Neural-network predictions for possibly hypothetical materials.

A (01-13)-oriented surface of trigonal Bi12RhAu3 in P3m1 was studied in ML-r²SCAN, where its r2SCAN-calculated hydrogen adsorption energy ΔE_H equals 0.08 eV. A (0 0 1)-oriented surface of monoclinic Ba2Ni2Cu in Cm was studied in ML-RPBE, where its ΔE_OH* (RPBE) equals -1.69 eV.